Estimates for ideal, clean interfaces

Task: estimate the ML-r2SCAN+rVV10 result for an orthorhombic AlTaO₄(010)/cubic Li₃Sb(100) stack.
Answer: interfacial work of separation 1.69 J/m^2